Crystal & Symmetry & Theory & E$_{vac}$ − E$_F$ [eV] \\
\hline
trigonal Fr$_3$Ta$_2$Ti$_6$VS$_{18}$(10$\bar{1}$3) slab & P31m, trigonal & ML-r²SCAN & 4.3 \\